# Approximate values from a learned model for known or invented materials

Mn<sub>2</sub>CrW<sub>3</sub>P<sub>6</sub>O<sub>24</sub> (space group P1); ML-r2SCAN+U shifted to the HSE06 gap; direct optical absorption onset E<sub>onset</sub> at 1 μm⁻¹ 1.58 eV
NiCo<sub>2</sub>Ga<sub>2</sub>S<sub>7</sub> (space group Pnma); ML-r2SCAN; v<sub>m</sub> 3.60 km s⁻¹